# A fitted model's guesses for real and hypothetical materials

Q: What does ML-r2SCAN+U give for monoclinic MgTiF5 [C2/c, #15] (remark: without LO-TO splitting)?
A: The maximum zone-center phonon frequency (no LO-TO splitting) is 644 cm⁻¹.

Task: estimate the ML-r²SCAN result for tetragonal ScMoGe [P4/nmm, #129] (remark: without LO-TO splitting).
Answer: maximum zone-center phonon frequency (no LO-TO splitting) 286 cm⁻¹

Task: estimate the ML-r2SCAN0 result for cubic Ca3Y4F18 [I-43m, #217] (remark: without LO-TO splitting).
Answer: maximum zone-center phonon frequency (no LO-TO splitting) 502 cm⁻¹

Task: estimate the ML-r2SCAN+rVV10 result for Zn4Te3Se [I-42m] (remark: without LO-TO splitting).
Answer: maximum zone-center phonon frequency (no LO-TO splitting) 207 cm⁻¹

Task: estimate the ML-r²SCAN result for triclinic La6Ga2SiTe10O4 [P1, #1] (remark: without LO-TO splitting).
Answer: maximum zone-center phonon frequency (no LO-TO splitting) 663 cm⁻¹

Q: What does ML-r2SCAN+rVV10 give for monoclinic NaSiC6H3F5 [P2_1, #4] (remark: without LO-TO splitting)?
A: The maximum zone-center phonon frequency (no LO-TO splitting) is 2680 cm⁻¹.

Q: What does ML-r²SCAN give for tetragonal Ti3Mn2Ru [P4/mmm, #123] (remark: without LO-TO splitting)?
A: The maximum zone-center phonon frequency (no LO-TO splitting) is 323 cm⁻¹.

Q: What does ML-r²SCAN give for monoclinic CsSi3BP4 [C2/m, #12] (remark: without LO-TO splitting)?
A: The maximum zone-center phonon frequency (no LO-TO splitting) is 743 cm⁻¹.

Task: estimate the ML-r²SCAN result for LaAg2Al2 [I4/mmm] (remark: without LO-TO splitting).
Answer: maximum zone-center phonon frequency (no LO-TO splitting) 292 cm⁻¹

Q: What does ML-r2SCAN+U give for rhombohedral CaFe2SnO6 [R3, #146] (remark: without LO-TO splitting)?
A: The maximum zone-center phonon frequency (no LO-TO splitting) is 657 cm⁻¹.

Q: What does ML-r2SCAN+U give for cubic Ra2CoWO6 [Fm-3m, #225] (remark: without LO-TO splitting)?
A: The maximum zone-center phonon frequency (no LO-TO splitting) is 787 cm⁻¹.

Task: estimate the ML-r2SCAN+rVV10 result for rhombohedral Pb3Bi2Se6 [R-3m, #166] (remark: without LO-TO splitting).
Answer: maximum zone-center phonon frequency (no LO-TO splitting) 170 cm⁻¹